Estimates for ideal, clean interfaces

When P6_3/mmc Ta2GaC (0001) on a Fm-3m CaF2 (110) substrate is calculated with ML-r²SCAN+rVV10 (remark: this method failed a lab check: work of separation), the interfacial work of separation is 0.79 J m⁻².
When P6_3/mmc Sm (0001) on a Cmcm YGe3 (001) substrate is calculated with ML-r²SCAN+rVV10, the interfacial work of separation is 2.36 J m⁻².
When P6/mmm YCu5 (10-10) on an I4/mmm WSi2 (101) substrate is calculated with ML-r²SCAN+rVV10, the interfacial work of separation is 2.92 J m⁻².
When Im-3m V(110) on Im-3m Ta(100) is calculated with ML-r²SCAN+rVV10, the interfacial work of separation is 4.52 J m⁻².
We ran ML-r²SCAN+rVV10 on Rh (111) on top of Ta2C (01−11) (anti-CdI2 type) (remark: this method has passed no lab check, and failed one on pairs that react) and found that its interfacial work of separation is 5 J m⁻².
We ran ML-r²SCAN+rVV10 on P6_3/mmc Ti (0001) on a R-3m NaRhO2 (0001) substrate (remark: this method failed a lab check: work of separation) and found that its interfacial work of separation is 0.81 J m⁻².
When R3c BiFeO3(11-20) on F-43m GaN(110) is calculated with ML-r²SCAN+rVV10, the interfacial work of separation is 2.23 J m⁻².
We ran ML-r²SCAN+rVV10 on Pnma IrGe (011) on a P6_3/mmc ZrNi3 (10-10) substrate and found that its interfacial work of separation is 3.53 J m⁻².
When Pm-3m PaIr3 (100) on a Cmcm HfSi2 (010) substrate is calculated with ML-r²SCAN+rVV10, the interfacial work of separation is 5.74 J m⁻².
When P6_3/mmc Os (10-10) on a Pnma Sr2Sn (001) substrate is calculated with ML-r²SCAN+rVV10 (remark: this method failed a lab check: work of separation), the interfacial work of separation is 2.53 J m⁻².
When Pm-3m ZrRh3 (111) on a P6_3/mmc Mg (0001) substrate is calculated with ML-r²SCAN+rVV10, the interfacial work of separation is 2.96 J m⁻².
We ran ML-r²SCAN+rVV10 on P6/mmm SrAg5 (11-21) on a Cmc2_1 Si2N2O (100) substrate (remark: this method failed a lab check: work of separation) and found that its interfacial work of separation is 2.67 J m⁻².
When Fm-3m Yb (100) on a Pm-3m NdCd (100) substrate is calculated with ML-r²SCAN+rVV10, the interfacial work of separation is 2 J m⁻².
When I4_1/amd ThCl4 (100) on a Fm-3m NaCl (110) substrate is calculated with ML-r²SCAN+rVV10, the interfacial work of separation is 0.14 J m⁻².
When Ia-3 Mg3P2 (110) on a Pm-3m CsCl (110) substrate is calculated with ML-r²SCAN+rVV10, the interfacial work of separation is 0.59 J m⁻².
We ran ML-r²SCAN+rVV10 on Cmcm CrB(010) on Fm-3m RbCl(100) (remark: this method failed a lab check: work of separation) and found that its interfacial work of separation is 0.27 J m⁻².
We ran ML-r²SCAN+rVV10 on Pm-3m ScPt (110) on a Fm-3m LiI (111) substrate (remark: this method failed a lab check: work of separation) and found that its interfacial work of separation is 0.64 J m⁻².
When P6/mmm TaB2 (0001) on an I4_1/amd Sn (100) substrate is calculated with ML-r²SCAN+rVV10, the interfacial work of separation is 3.2 J m⁻².
We ran ML-r²SCAN+rVV10 on Pnma Sb2S3 (101) on a Pbca PdS2 (001) substrate and found that its interfacial work of separation is 0.26 J m⁻².
When P6_3/mcm Ta5N6 (0001) on a Cmcm TlI (010) substrate is calculated with ML-r²SCAN+rVV10 (remark: this method failed a lab check: work of separation), the interfacial work of separation is 1.33 J m⁻².
When Pm-3m Cu3Au (111) on a Fd-3m TiW (100) [bcc (100)] substrate is calculated with ML-r²SCAN+rVV10, the interfacial work of separation is 3.47 J m⁻².
We ran ML-r²SCAN+rVV10 on Cu3Au (111) on top of Mg-terminated KMgF3 (001) (cubic perovskite type) (remark: this method failed a lab check: a work of adhesion's change between two substrates) and found that its interfacial work of separation is 0.51 J m⁻².
When Im-3m W(110) on R-3m RbSmSe2(10-11) is calculated with ML-r²SCAN+rVV10 (remark: this method failed a lab check: work of separation), the interfacial work of separation is 1.16 J m⁻².
We ran ML-r²SCAN+rVV10 on R-3m PtCoO2 (0001) on an I4/mcm Mo5Si3 (110) substrate and found that its interfacial work of separation is 6.34 J m⁻².
We ran ML-r²SCAN+rVV10 on Pnma NdRhO3 (100) on a Pnma GdAlO3 (001) substrate and found that its interfacial work of separation is 3.26 J m⁻².
We ran ML-r²SCAN+rVV10 on P6/mmm ThNi2(10-11) on Fm-3m Pt(100) and found that its interfacial work of separation is 4.66 J m⁻².
We ran ML-r²SCAN+rVV10 on Pm-3m TiRu (100) on a Pm-3m TbMg (100) substrate and found that its interfacial work of separation is 3.57 J m⁻².
We ran ML-r²SCAN+rVV10 on Amm2 BaTiO3 (010) on a Fm-3m NaCl (110) substrate and found that its interfacial work of separation is 0.95 J m⁻².
When C2/c Pd5B2 (100) on a Cmcm Nb2B3 (010) substrate is calculated with ML-r²SCAN+rVV10, the interfacial work of separation is 4.08 J m⁻².
We ran ML-r²SCAN+rVV10 on Pm-3m YPd3(111) on P-6m2 MoC(10-11) and found that its interfacial work of separation is 2.99 J m⁻².
When I4/mcm Hf2Ge(211) on P63/mmc Ta2GaC(0001) is calculated with ML-r²SCAN+rVV10, the interfacial work of separation is 4.51 J m⁻².
When Fm-3m Al (100) on a Fd-3m YNi2 (111) substrate is calculated with ML-r²SCAN+rVV10, the interfacial work of separation is 3.54 J m⁻².